Learned estimates of DFT results for possibly hypothetical materials (not first-principles results).

[ML-HSE06 + spin-orbit coupling] GaAs0.9375P0.0625/In0.3125Al0.6875As0.375P0.625 heterojunction (substrate: GaAs(001)) (remark: this method failed a lab check): conduction band offset of In0.3125Al0.6875As0.375P0.625 with respect to GaAs0.9375P0.0625 = 0.08 eV
[ML-HSE] Tl4SiSnHg3Te4S4 in P-3c1: estimated band gap Eg = 0.75 eV